Predictions of a model fitted to DFT for possibly hypothetical materials (not simulated directly)

| Formula | Space group | System | Functional | VBM depth below vacuum [eV] |
|---|---|---|---|---|
| Rh2O3 | Pbcn | (100) surface, from the bulk band edges | ML-HSE06 | 5.71 |
| HgAc₂O₄ | C2/m | (102) face, from the bulk band edges | ML-HSE06 | 5.83 |
| NiSrRb₂F₆ | Fm3̄m | (210) face, from the bulk band edges | ML-HSE06 | 6.82 |
| Bi₆Ag₂SrTe₁₁ | P222₁ | (100) face, from the bulk band edges | ML-HSE06 | 4.97 |
| La₄N₂Se₃ | Pnma | (100) face, from the bulk band edges | ML-HSE06 | 5.08 |
| germanium dioxide | I4₁/amd | (101) face, from the bulk band edges | ML-HSE06 | 9.39 |
| V₂GdEuO₈ | I4̄m2 | (213) face, from the bulk band edges | ML-r²SCAN | 7.23 |
| K2ScNpS4 | P2/m | (001) surface, from the bulk band edges | ML-HSE06 | 1.73 |
| Sr7Al2Se9 | P21 | (011) surface, from the bulk band edges | ML-r²SCAN | 3.82 |
| Cd2(AsO4)Cl | P21/m | (100) surface, from the bulk band edges | ML-HSE06 | 8.53 |
| AlYS₃ | R3̄ | (101̄1) face, from the bulk band edges | ML-r2SCAN+rVV10 | 6.81 |
| thorium ditelluride | P3̄m1 | (101̄2) face, from the bulk band edges | ML-HSE06 | 5.75 |
| ZnMg₆GeSe₈ | Fm3̄m | (110) face, from the bulk band edges | ML-r²SCAN | 4.66 |
| Pb6FeTeO10 | C2221 | (011) surface, from the bulk band edges | ML-r²SCAN | 4.87 |
| Ac₂LaCs₃S₆ | C2/m | (001) face, from the bulk band edges | ML-HSE06 | 2.90 |
| NiGeO₃ | C2/c | (301̄) face, from the bulk band edges | ML-r2SCAN+U | 7.33 |